Rb$_4$Cd$_2$PbSn (Amm2, No. 38), substitutional Ni on the Sn site (Ni$_{Sn}$) | ML-DD-RSH-CAM (remark: further charges may be stable) | E(0/−) - E$_{VBM}$ 0.71 eV
InAl$_2$As$_3$ (Cc, No. 9), antisite In on the Al sublattice (In$_{Al}$) | ML-r2SCAN with HSE06 band edges (remark: further charges may be stable) | E(0/−) - E$_{VBM}$ 2.25 eV
Ca$_4$SnS$_5$ (C2/m, No. 12), S vacancy defect (v$_{S}$) | ML-hybrid DFT (HSE06) (remark: further charges may be stable) | E(0/−) - E$_{VBM}$ 2.47 eV
Y2O2(SeO4) (Ccce), Hf on Y's site | ML-hybrid DFT (HSE06) (remark: further charges may be stable) | E(0/−) - E$_{VBM}$ 3.82 eV
La2MgTiO6 (P21/c), N on O's site | ML-hybrid DFT (HSE06) (remark: further charges may be stable) | E(0/−) - E$_{VBM}$ 1.80 eV
AISe (AgInSe$_2$) (I-42d, No. 122), antisite In on the Se sublattice (In$_{Se}$) | ML-hybrid DFT (HSE06) (remark: further charges may be stable) | E(0/−) - E$_{VBM}$ 1.12 eV
KRbDy₂Te₄ (C2), rubidium on the dysprosium site (Rb(Dy)) | ML-DD-RSH-CAM (remark: further charges may be stable; 4f levels left out) | E(0/−) - E$_{VBM}$ 0.25 eV
ordered In$_{0.25}$Al$_{0.75}$As (P-43m, No. 215), substitutional C on the As site (C$_{As}$) | ML-hybrid DFT (HSE06) (remark: further charges may be stable) | E(0/−) - E$_{VBM}$ 0.07 eV